Estimated by a model fitted to DFT

Q: What does surrogate r2SCAN+rVV10 give for cubic MgS(100)/orthorhombic perovskite CaMnO₃(010)?
A: The interfacial work of separation is 1.77 J/m^2.

Q: What does surrogate r2SCAN+rVV10 give for Pm-3n V3Sn(110) on P-3m1 TiTe2(0001)?
A: The interfacial work of separation is 2.35 J/m^2.

Task: estimate the surrogate r2SCAN+rVV10 result for Fd-3m LuRh2(110) on Fd-3m HfW2(110).
Answer: interfacial work of separation 5.8 J/m^2

Task: estimate the surrogate r2SCAN+rVV10 result for hexagonal TaSi₂(0001)/cubic LaRu₂(111).
Answer: interfacial work of separation 3.17 J/m^2

Task: estimate the surrogate r2SCAN+rVV10 result for monoclinic TaTe₂(201̄)/orthorhombic Ru₅Si₃(010).
Answer: interfacial work of separation 1.39 J/m^2

Q: What does surrogate r2SCAN+rVV10 give for cubic Si(111)/α-Li₂O(111)?
A: The interfacial work of separation is 1.14 J/m^2.

Q: What does surrogate r2SCAN+rVV10 give for Pnnm Pd2B(010) on P63/mmc Nd(0001)?
A: The interfacial work of separation is 3.14 J/m^2.

Q: What does surrogate r2SCAN+rVV10 give for P4/nmm Ba2OTe(001) on Pbcn MgNb2O6(110)?
A: The interfacial work of separation is 0.72 J/m^2.

Q: What does surrogate r2SCAN+rVV10 give for Fe(110) on VC(001) (rock salt structure) (remark: this method has passed no lab check, and failed one on pairs that react)?
A: The interfacial work of separation is 3.73 J/m^2.

Task: estimate the surrogate r2SCAN+rVV10 result for body-centered cubic Li(110)/orthorhombic YGe(111).
Answer: interfacial work of separation 1.35 J/m^2

Q: What does surrogate r2SCAN+rVV10 give for cubic AlAs(110)/tetragonal AgGaS₂(103)?
A: The interfacial work of separation is 0.9 J/m^2.

Task: estimate the surrogate r2SCAN+rVV10 result for Fm-3m CaO(100) on R-3m MgCN2(01-12).
Answer: interfacial work of separation 0.8 J/m^2

Task: estimate the surrogate r2SCAN+rVV10 result for trigonal GeO₂(011̄1)/layered hexagonal MgMoN₂(0001).
Answer: interfacial work of separation 3.01 J/m^2

Q: What does surrogate r2SCAN+rVV10 give for tetragonal V₃B₂(201)/orthorhombic Al₂TiO₅(010) (remark: this method failed a lab check: work of separation)?
A: The interfacial work of separation is 1.83 J/m^2.

Q: What does surrogate r2SCAN+rVV10 give for tetragonal MnO₂(110)/orthorhombic KAuO₂(010)?
A: The interfacial work of separation is 0.55 J/m^2.

Q: What does surrogate r2SCAN+rVV10 give for Fm-3m HgPo(100) on Im-3m V(100)?
A: The interfacial work of separation is 2.79 J/m^2.